Machine-learning estimates, not calculations

| Formula | Theory | Remark | Work of separation [J/m²] |
|---|---|---|---|
| Fd-3m Bi2Ir2O7(110) on P21/m ZrS3(001) | ML-predicted r2SCAN+rVV10 | this method failed a lab check: work of separation | 1 |
| Ga (010)/MoSi₂ (001) | ML-predicted r2SCAN+rVV10 | this method has passed no lab check, and failed one on pairs that react | 2.2 |
| NbAs (103) [I4₁md]/Ag₂SO₄ (111) [Fddd] | ML-predicted r2SCAN+rVV10 | this method failed a lab check: work of separation | 1.1 |
| CaSe (100) [Fm3̄m]/ZnWO₄ (010) [P2/c] | ML-predicted r2SCAN+rVV10 | - | 0.5 |